Surrogate-model predictions for possibly hypothetical materials

1. K2CaUSe4 in P2/m: ML-r2SCAN high-frequency dielectric constant ε∞ (r2SCAN) 5.0
2. P42/mnm CoGa3(001) on R-3m La2GeI2(0001): ML-r2SCAN+rVV10 (remark: this method failed a lab check) work per unit area to separate the interface into two free surfaces 0.5 J/m²
3. Sr5Si3 contact on diamond (111): ML-r2SCAN with HSE06 band edges (remark: this method failed a lab check) barrier height ΦBn 3.9 eV
4. Sr2IrAuN in P-3: ML-r2SCAN G-modulus 33 GPa